Ga0.1875Al0.8125Sb/In0.75Al0.25As0.0625Sb0.9375 on Al0.0625Ga0.9375Sb(001) by ML-HSE06+SOC => predicted first layer's gap 1.4 eV
Ge/Al0.125Ga0.875As on Ge(001) by ML-HSE06+SOC => predicted first layer's gap 0.7 eV
InAs0.1875P0.8125/AlAs0.1875Sb0.8125 on GaAs(001) by ML-HSE06+SOC => predicted first layer's gap 1.2 eV
Al0.75In0.25N/In0.3125Al0.5625Ga0.125N heterojunction, coherently strained to (10−10)-oriented ZnO by ML-HSE06+SOC => predicted first layer's gap 3.5 eV